Machine-learning estimates, not calculations

compound, theory, remark, interfacial work of separation [J/m²]
Ag2O (110)/CdTe (110) stack, ML-r2SCAN+rVV10, -, 1.2
FeNi3 (110)/NbIr (101) stack, ML-r2SCAN+rVV10, -, 4.9
ThSe (100)/Pd (110) stack, ML-r2SCAN+rVV10, -, 3.8
Pt (111) deposited on CoSi2 (111) (fluorite type), ML-r2SCAN+rVV10, "this method has passed no lab check, and failed one on pairs that react", 4.4
ZrW2 (111)/RuTe2 (111) stack, ML-r2SCAN+rVV10, this method failed a lab check: work of separation, 3.8
K2UO4 (001)/CuSbS2 (001) stack, ML-r2SCAN+rVV10, -, 0.3
TiSi2 (010) (Cmcm)/YPt2 (100) stack, ML-r2SCAN+rVV10, -, 3.4
P4/mmm MnPt(110) on Pbcn Mo2C(101), ML-r2SCAN+rVV10, -, 3.7
Fm-3m Cu(111) on Fm-3m RbI(110), ML-r2SCAN+rVV10, this method failed a lab check: work of separation, 0.4
Ta (110)/Zr5Te4 (110) stack, ML-r2SCAN+rVV10, -, 2.1
LiGa (111)/NdTe (100) stack, ML-r2SCAN+rVV10, -, 0.8
ZrS (001)/TiGa3 (001) stack, ML-r2SCAN+rVV10, -, 2.3
Al3Sc(111) on Li3PO4(110) (lithiophosphate structure), ML-r2SCAN+rVV10, this method failed a lab check: a work of adhesion's change between two substrates, 0.6
TaIr3 (110)/MnPt (110) stack, ML-r2SCAN+rVV10, -, 4.7
MgTi2O5 (001)/YNbO4 (010) stack, ML-r2SCAN+rVV10, -, 1.2
I4/m Hf5Te4(100) on Pm-3n Nb3Ge(100), ML-r2SCAN+rVV10, -, 2.6
TiSi2 (010) (Cmcm)/ZnSiN2 (010) stack, ML-r2SCAN+rVV10, this method failed a lab check: work of separation, 3.2
Ti2InN (0001)/LaOF (101) stack, ML-r2SCAN+rVV10, this method failed a lab check: work of separation, 1.6
F-43m AlAs(110) on Pna21 ZnGeN2(010), ML-r2SCAN+rVV10, -, 1.7
CuInTe2 (110)/PtO2 (010) stack, ML-r2SCAN+rVV10, -, 1.4
MnIr (112)/MnSb (10-10) stack, ML-r2SCAN+rVV10, -, 2.7
NbO (100)/MgO (100) stack, ML-r2SCAN+rVV10, this method failed a lab check: work of separation, 2.3
Cu3VSe4 (110)/AlP (100) stack, ML-r2SCAN+rVV10, -, 0.9
Rh (110)/Ni3P (100) stack, ML-r2SCAN+rVV10, -, 4.4